Estimates, from a fitted model

For each compound: ML-estimated energy gap [electronvolts]; ML-estimated highest phonon frequency [cm⁻¹]
Ba3Dy2As4S16, 2.49 453
CdCl2O8, 6.69 1212
B3Ge, 1.98 1032
Pm-3m Ag3SBr0.4I0.6, 1.00 285
Sr2Ca2B4O10, 6.26 1436
YbV2InO8, 3.35 943
K2Gd2P2Se9, 2.18 419
EuV2FeO8, 2.28 932
MgSe0.15O0.85, 5.72 515
C2221 Pr0.95Ce0.05P3O9, 7.63 1252
Fe2SiO3.96S0.04, 3.15 958
MgIn1.97Tm0.03Se2S2, 2.24 365
Ho2Hg0.99Ca0.01O4, 3.49 659
ErNi0.96Sb0.9P0.1, 0.18 221
Mg2As1.27P0.73O7, 6.14 1170
Ga1.11Sb0.89S0.3, 0.75 315
P-3m1 In1.8Ga0.2FeSe4, 1.24 269
KGaTe2, 1.65 227
P0.96Sb0.04F5, 9.13 1057
InP0.8Sb0.2, 0.91 319
Ba3Bi(PO4)3, 4.01 1084
I-4 Hg2GeSiP4, 1.43 481
PbSe0.91S0.09, 0.23 55.5
C7H3ScNO5, 3.65 3295
NaFe(SeO3)2, 2.57 867
SrKBi2Sb3O12, 3.14 773
Be0.14Cd0.86Te, 1.81 389
Ba2VSO9, 2.77 1229
LiTbZr2Se2O10, 4.59 882
RbInGeO4, 4.03 837
Al0.65In0.35P, 2.36 443
Mg0.03Hg0.97Br2, 3.32 257